Estimates for ideal, clean interfaces

formula, functional, remark, work of separation [J/m²]
film of MoP (101̄0) on Ba₃SiO₅ (001), estimated r²SCAN+rVV10, this method failed a lab check: work of separation, 1.46